Surrogate-model predictions

Formula  Theory  Remark  Result
CuSe2(010)/Ca2Ge(001) junction  ML-estimated r2SCAN+rVV10  this method failed a lab check: work of separation  work of separation (WoS) 1.9 J/m2
BaAg5(0001)/Si(111) junction  ML-estimated r2SCAN+rVV10  this method failed a lab check: work of separation  work of separation (WoS) 2.2 J/m2
R-3m RbLuSe2(0001) on I4/mmm Ba2ZrO4(110)  ML-estimated r2SCAN+rVV10  -  work of separation (WoS) 0.2 J/m2
Ru7B3(10-10)/Si2CN4(100) junction  ML-estimated r2SCAN+rVV10  this method failed a lab check: work of separation  work of separation (WoS) 2 J/m2
Li2Te(111)/MoSe2(0001) junction  ML-estimated r2SCAN+rVV10  -  work of separation (WoS) 0.3 J/m2
GeS(100)/Ca2PI(0001) junction  ML-estimated r2SCAN+rVV10  -  work of separation (WoS) 0.2 J/m2
Ca(111) on NiSi(011) (MnP structure)  ML-estimated r2SCAN+rVV10  this method has passed no lab check, and failed one on pairs that react  interfacial cleavage energy 2.7 J/m2
KF(100)/BaTe3(001) junction  ML-estimated r2SCAN+rVV10  -  work of separation (WoS) 0.2 J/m2
Fd-3m LiGa(111) on P4/nmm BiOF(001)  ML-estimated r2SCAN+rVV10  this method failed a lab check: work of separation  work of separation (WoS) 0.9 J/m2
Rh2P(110)/LaRhO3(100) junction  ML-estimated r2SCAN+rVV10  this method failed a lab check: work of separation  work of separation (WoS) 2.1 J/m2
Ir(001)/Ta2C(01−12) interface  ML-estimated r2SCAN+rVV10  this method has passed no lab check, and failed one on pairs that react  interfacial cleavage energy 5.5 J/m2
Fm-3m Ag(111) on Pnnm RuSb2(110)  ML-estimated r2SCAN+rVV10  this method failed a lab check: work of separation  work of separation (WoS) 1.3 J/m2